Estimated by a model fitted to DFT

β-Si3N4 (P63/m), Re on Si's site next to interstitial H by ML-predicted HSE06 → binding energy for Re_Si¹⁻ + Hᵢ¹⁻ ⇌ (Re_Si–Hᵢ)²⁻ (energy released on pairing) 0.68 eV
silicon-I, nearest-neighbor Ge_Si–Pd_Si pair by ML-HSE06 → binding energy for neutral defects (energy released on pairing) 0.1 eV